interface between Au(111) and O-ended PdCoO₂(0001); ML-r2SCAN+rVV10 (remark: this method failed a lab check); work of adhesion (capped at twice the metal surface energy): 1.77 J/m2
Ti(0001) on ZrO2(111) (baddeleyite structure); ML-r2SCAN+rVV10 (remark: this method failed a lab check); work of adhesion (capped at twice the metal surface energy): 2.72 J/m2
Pd(001) on TeO2(100) (paratellurite structure); ML-r2SCAN+rVV10 (remark: this method failed a lab check); work of adhesion (capped at twice the metal surface energy): 0.94 J/m2
interface between Li(110) and LaOCl(001); ML-r2SCAN+rVV10 (remark: this method failed a lab check); work of adhesion (capped at twice the metal surface energy): 0.409 J/m2
interface between Zn(0001) and Ti-ended Ti₂SnC(0001); ML-r2SCAN+rVV10 (remark: this method failed a lab check); work of adhesion (capped at twice the metal surface energy): 1.15 J/m2
Al3Sc(111) on HfN(001) (rock salt structure); ML-r2SCAN+rVV10 (remark: this method failed a lab check); work of adhesion (capped at twice the metal surface energy): 2.19 J/m2
Re(0001) on KCl(110) (rock salt structure); ML-r2SCAN+rVV10 (remark: this method failed a lab check); work of adhesion (capped at twice the metal surface energy): 0.52 J/m2
interface between Cu(111) and C-ended Ti₃AlC(001); ML-r2SCAN+rVV10 (remark: this method failed a lab check); work of adhesion (capped at twice the metal surface energy): 2.93 J/m2
interface between Ir(111) and B-ended TiB₂(0001); ML-r2SCAN+rVV10 (remark: this method failed a lab check); work of adhesion (capped at twice the metal surface energy): 4.82 J/m2
interface between NiAl(110) and RuO₂(110); ML-r2SCAN+rVV10 (remark: this method failed a lab check); work of adhesion (capped at twice the metal surface energy): 2.61 J/m2
interface between Tl(0001) and corundum-structured In₂O₃(0001); ML-r2SCAN+rVV10 (remark: this method failed a lab check); work of adhesion (capped at twice the metal surface energy): 0.93 J/m2
interface between Ta(110) and V-ended V₃Si(111); ML-r2SCAN+rVV10 (remark: this method failed a lab check); work of adhesion (capped at twice the metal surface energy): 4.59 J/m2